Estimated by a model fitted to DFT

surrogate r2SCAN+rVV10 gives PrMg$_{2}$(111) with a Tm(10$\bar{1}$1) overlayer an interfacial work of separation of 2.02 J/m².